Estimates, from a fitted model

Slide 4: Al2S12Si3Zn3 (Ia-3d, cubic) at a glance
ML-estimated transverse velocity: 3.41 km·s⁻¹